ML-DFT-r2SCAN gives FeTi4B4N [P-6m2, No. 187] a bulk modulus K of 232 GPa. ML-DFT-r2SCAN gives ScLiSiS4 [Pnma, No. 62] a bulk modulus K of 47 GPa.